Machine-learned estimates follow: all values approximate what the named method would give, and none is a calculation or measurement. Some random noise has been added.

Method: ML-r2SCAN; property: bulk-to-interface transfer energy (dopant energy at the best interface site minus that in the semiconductor); structure: an extra N atom between lattice sites at an interface site in the Yb/Si(111) stack (remark: an idealized interface); value: -2.56 eV.
The ML-HSE06 functional places the neutral binding energy (referenced to the two isolated neutral defects, positive if pairing is favoured) for the 1NN complex of the C-on-Ge substitution with Al at an interstitial site in germanium at 1.73 eV.
With exchange and correlation described by ML-HSE06, the complex binding energy (sum of the two neutral formation energies minus that of the neutral pair) for the first-neighbour pair formed by the Ba-on-Ti substitution and an interstitial Pd atom in anatase TiO2 is 4.1 eV.
The ML-r2SCAN+rVV10 functional places the relaxed adhesion energy (work per area to split the interface, minimized over which surface keeps the impurity) for CuZn(110) bonded to A-type sesquioxide-type La2O3(0001) with C at a dose of 1.1e15 cm^-2 in between (remark: this method failed a lab check: a work of adhesion's change between two substrates) at about 0.56 J/m².
In this work, the pair dissociation energy (energy needed to split the neutral pair into isolated neutral defects) for the Br-on-O substitution with the H_O substitutional defect as its nearest neighbour in cuprite Cu2O at the ML-HSE06 level is 1.6 eV.
For a monovacancy with three Be substituted in its first shell in germanium after capturing the Ta_i defect, the trapping energy (energy released when the neutral cluster binds one more neutral interstitial) at the ML-HSE06 level of theory is 2.65 eV.
In the case of the GaP3V complex in Si (remark: all defects neutral), the total binding energy from ML-HSE06 is 6.78 eV.
For Cd substituting for Si next to a single H interstitial in silicon (remark: all defects neutral), we find the ML-HSE06 defect-pair binding energy to be 1.63 eV.
